# Surrogate-model predictions for real and hypothetical materials (not first-principles results)

junction between Ge0.875Sn0.125 and Si0.875Ge0.0625Sn0.0625 (substrate: Ge(110)); ML-HSE06 with spin–orbit coupling (remark: this method failed a lab check); band offset CBM(Si0.875Ge0.0625Sn0.0625) − CBM(Ge0.875Sn0.125): -0.16 eV
junction between InAs and In0.125Ga0.875Sb (substrate: In0.125Al0.875Sb(001)); ML-HSE06 with spin–orbit coupling (remark: this method failed a lab check); band offset CBM(In0.125Ga0.875Sb) − CBM(InAs): 0.73 eV
junction between Al0.375Ga0.625Sb and Al0.125Ga0.875As0.5625Sb0.4375 (substrate: InSb(110)); ML-HSE06 with spin–orbit coupling (remark: this method failed a lab check); band offset CBM(Al0.125Ga0.875As0.5625Sb0.4375) − CBM(Al0.375Ga0.625Sb): -0.77 eV
GaAs/InAs on InP(001); ML-HSE06 with spin–orbit coupling (remark: this method failed a lab check); band offset CBM(InAs) − CBM(GaAs): -0.39 eV
junction between GaSb and In0.5625Al0.4375As (substrate: InAs(001)); ML-HSE06 with spin–orbit coupling (remark: this method failed a lab check); band offset CBM(In0.5625Al0.4375As) − CBM(GaSb): -0.39 eV
junction between Ge and Al0.9375Ga0.0625As0.5Sb0.5 (substrate: GaAs(001)); ML-HSE06 with spin–orbit coupling (remark: this method failed a lab check); band offset CBM(Al0.9375Ga0.0625As0.5Sb0.5) − CBM(Ge): -0.08 eV
junction between Al0.9375Ga0.0625Sb and In0.375Ga0.625As (substrate: AlAs0.6Sb0.4(001)); ML-HSE06 with spin–orbit coupling (remark: this method failed a lab check); band offset CBM(In0.375Ga0.625As) − CBM(Al0.9375Ga0.0625Sb): -0.80 eV
junction between Cd0.25Mg0.75S and GaAs (substrate: Zn0.75Cd0.25Se(001)); ML-HSE06 with spin–orbit coupling (remark: this method failed a lab check); band offset CBM(GaAs) − CBM(Cd0.25Mg0.75S): -0.34 eV
junction between In0.875Ga0.125As and Al0.75Ga0.25As0.375Sb0.625 (substrate: InP(001)); ML-HSE06 with spin–orbit coupling (remark: this method failed a lab check); band offset CBM(Al0.75Ga0.25As0.375Sb0.625) − CBM(In0.875Ga0.125As): 1.15 eV
junction between Si0.25Ge0.75 and Si0.75Ge0.25 (substrate: Si0.5Ge0.5(001)); ML-HSE06 with spin–orbit coupling (remark: this method failed a lab check); band offset CBM(Si0.75Ge0.25) − CBM(Si0.25Ge0.75): -0.39 eV
junction between GaAs and GaAs0.8125P0.1875 (substrate: In0.3125Al0.6875P(001)); ML-HSE06 with spin–orbit coupling (remark: this method failed a lab check); band offset CBM(GaAs0.8125P0.1875) − CBM(GaAs): 0.10 eV
ZnSe/In0.0625Ga0.9375As0.875P0.125 on AlP(001); ML-HSE06 with spin–orbit coupling (remark: this method failed a lab check); band offset CBM(In0.0625Ga0.9375As0.875P0.125) − CBM(ZnSe): 0.01 eV